Estimated by a model fitted to DFT

surrogate HSE06 gives the vacancy-beryllium pair (V_O–Be_i) in monoclinic ZrO2 an E_bind for neutral pair from neutral constituents (positive = bound) of 1.04 eV.

estimated HSE06 predicts that P on Hf's site next to a vacancy of Hf in monoclinic HfO2 in P21/c has an E_bind for E_F at the CBM (positive = bound) of -0.86 eV.

ML-HSE06 gives the silver-chromium pair (Ag_Si–Cr_i) in diamond cubic Si (remark: shallow levels aren't counted) a transition level ε(0/-) measured down from the CBM of 0.25 eV.

ML-HSE06 predicts that interstitial Co next to interstitial N in 3C-SiC in F-43m (remark: shallow levels aren't counted) has a transition level ε(2+/+) measured from the VBM of 0.4 eV.

ML-estimated HSE06 predicts that Al on B's site next to F on N's site in h-BN in P63/mmc (remark: shallow levels aren't counted) has a transition level ε(+/0) measured from the VBM of 2.59 eV.

surrogate HSE06 gives the indium-cobalt pair (In_Si–Co_i) in zircon (ZrSiO4) an E_bind for neutral pair from neutral constituents (positive = bound) of 5.34 eV.

ML-HSE06 gives C on O's site next to Re on Sn's site in α-SnO an E_bind for E_F at the VBM (positive = bound) of 0.14 eV.

ML-predicted HSE06 gives the germanium-germanium pair (Ge_Cd–Ge_Cd) in cubic CdTe an E_bind for (Ge_Cd–Ge_Cd)^× from Ge_Cd^× + Ge_Cd^× (positive = bound) of 0.27 eV.

ML-estimated HSE06 predicts that Br on O's site next to F on O's site in α-quartz SiO2 in P3221 has an E_bind for E_F at midgap (positive = bound) of -0.05 eV.

estimated HSE06 gives the sodium-vacancy pair (Na_Ga–V_Ga) in monoclinic Ga2O3 an E_bind for (Na_Ga–V_Ga)^•• from Na_Ga^• + V_Ga^• (positive = bound) of 1.8 eV.

estimated HSE06 gives the arsenic-strontium pair (As_Ge–Sr_Ge) in alpha-quartz GeO2 (remark: shallow levels aren't counted) an acceptor ionization energy (0/-) of 2.17 eV.

ML-predicted HSE06 predicts that the sulfur-scandium pair (S_O–Sc_Al) in theta-Al2O3 (remark: shallow levels aren't counted) has a transition level ε(2+/+) measured down from the CBM of 5.16 eV.

ML-r2SCAN gives selenium interstitial migration in rhombohedral LaAlO3 in R-3c (rhombohedral, +2 charge state) a migration barrier of 1.6 eV.

surrogate HSE06 predicts that the nitrogen-fluorine pair (N_O–F_i) in A-La2O3 has an E_bind for (N_O–F_i)′′ from N_O′ + F_i′ (positive = bound) of 0 eV.

estimated HSE06 gives Zn on Hf's site next to Zn on Si's site in HfSiO4 in I41/amd (remark: shallow levels aren't counted) a transition level ε(+/0) measured from the VBM of 0.41 eV.

surrogate HSE06 predicts that K on Zn's site next to interstitial Li in zinc-blende ZnS in F-43m has an E_bind for neutral pair from neutral constituents (positive = bound) of 4.07 eV.